At the ML-DFT (r2SCAN) level, tetragonal NdMg2Pd9 [No. 123] (remark: 4f moments left out) shows a magnetic moment per atom of 0.000 μB per atom.